Neural-network predictions for materials that may not exist (not calculations):

compound	functional	remark	Young's modulus E [GPa]
non-crystalline Nb0.62W0.15Se0.12Sb0.11	ML-r2SCAN+rVV10	a learned potential made the glass	123
non-crystalline boron bismuth oxynitride (Bi/(B+Bi) = 0.08, N/(N+O) = 0.41)	ML-r2SCAN+rVV10	a learned potential made the glass	70
non-crystalline La0.48Hf0.26Zr0.26O1.76	ML-r2SCAN+rVV10	a learned potential made the glass	105
amorphous Si61Mg33Li6 oxide	ML-r2SCAN+rVV10	a learned potential made the glass	82
amorphous Mg47Si38C15 oxide	ML-r2SCAN+rVV10	a learned potential made the glass	88
non-crystalline Te0.4Se0.32Ta0.28	ML-r2SCAN+rVV10	a learned potential made the glass	31
non-crystalline B0.45Zr0.26Ti0.21Nb0.08	ML-DFT (r2SCAN)	a learned potential made the glass; the modulus is about 15% above a fully relaxed glass's	181
non-crystalline Zr0.71Ga0.16W0.13O2.05	ML-r2SCAN+rVV10	a learned potential made the glass	115
amorphous Al71Mo20B9 oxide	ML-r2SCAN+rVV10	a learned potential made the glass	119
amorphous Si57Hf43 oxynitride with 41% N	ML-r2SCAN+rVV10	a learned potential made the glass	141
non-crystalline Se0.55Sb0.37Ta0.08	ML-r2SCAN+rVV10	a learned potential made the glass	22
non-crystalline Si0.61Hf0.39O2	ML-r2SCAN+rVV10	a learned potential made the glass	80
non-crystalline aluminum oxynitride (N/(N+O) = 0.56)	ML-r2SCAN+rVV10	a learned potential made the glass	206
non-crystalline Zr0.48Te0.22Sn0.19Hf0.11O2	ML-r2SCAN+rVV10	a learned potential made the glass	103
amorphous Te41Nb40W19 oxide	ML-r2SCAN+rVV10	a learned potential made the glass	53
amorphous B68Ti18Lu11Al3 oxide	ML-r2SCAN+rVV10	a learned potential made the glass	61